Machine-learning estimates, not calculations

When BaMg2Bi2(10-11) covered by CuGaS2(101) is calculated with ML-estimated r2SCAN+rVV10, the work per unit area to separate the interface into two free surfaces is 0.73 J/m^2.